Estimated by a model fitted to DFT

Formula, Space group, System, Theory, Remark, Transition level above valence band (+3/+2) [eV]
alpha-Al2O3, R-3c, "Na on the Al site paired with an extra, interstitial Ni atom", ML-estimated HSE06, shallow levels aren't counted, 0.26